Estimates for ideal, clean interfaces

| crystal | method | remark | work of separation [J/m2] |
|---|---|---|---|
| Sc(0001)/NaF(110) | ML-estimated r2SCAN+rVV10 | this method failed a lab check: a work of adhesion's change between two substrates | 1 |
| tetragonal Pd₄S(110)/cubic GaAs(100) | ML-estimated r2SCAN+rVV10 | this method failed a lab check: work of separation | 2.3 |
| Pb(001)/OsB₂(110) | ML-estimated r2SCAN+rVV10 | this method has passed no lab check, and failed one on pairs that react | 1.6 |
| cubic InSb(100)/orthorhombic CrSBr(001) | ML-estimated r2SCAN+rVV10 | - | 0.2 |
| Immm Rb2PtS2(011) on I4/mmm La2O2Te(103) | ML-estimated r2SCAN+rVV10 | - | 0.4 |
| cubic CoGa(110)/cubic NiO(100) | ML-estimated r2SCAN+rVV10 | this method failed a lab check: work of separation | 1.1 |
| P63/mmc PdTe(0001) on F-43m NiMnSb(111) | ML-estimated r2SCAN+rVV10 | - | 3 |
| cubic Pd(111)/tetragonal Y₂BiO₂(101) | ML-estimated r2SCAN+rVV10 | - | 2 |